Estimates, from a fitted model

For each compound: ML-estimated formation enthalpy [eV/at.]; ML-estimated shear modulus [GPa]; ML-estimated thermal conductivity [W/(m K)]
FeZn2SnSe4 -0.57 20.7 1.37
Er0.99Dy0.01ClO -3.5 30.3 4.70
Br1 Sb1 Te1 -0.33 11.4 1.04
Cu0.04Fe1.96O3 -1.7 76 10.2
Ga1 N2 Na3 -0.33 34.5 4.81
F1 O1 Tb1 -4.2 70 5.00
K4Na2La2CoCl14 -2.2 9.9 0.77
La2 Rh9 Sb1 -0.46 63 12.0
Na2MnO3 -1.9 52 3.11
InC 0.60 59 29.5
Ga1 Te3 -0.28 16.3 1.12
Ce3 Ga1 H12 O12 -1.9 28.5 1.73
O28 Zn3 -0.15 11.4 1.83
K1 La1 O1 -1.9 9.9 26.3
Cu4 Lu1 -0.20 43.4 60
Sr7H12Br2 -0.9 25.7 2.17
Ba1 Cl1 F9 Hf1 -2.8 11.3 0.93
As1 H2 0.12 5.6 4.98
orthorhombic Al2 Mg7 (space group Cmmm, #65) -0.03 21.0 60
Rh2 Zn1 -0.20 71 28.5
monoclinic Co1 Na2 O5 S1 (space group C2/c, #15) -1.8 26.1 2.13
Al6 Ce1 -0.31 48.0 28.6
Al1 La3 O9 W1 -3.4 61 1.85
Cu2SiSe4 -0.36 16.0 2.52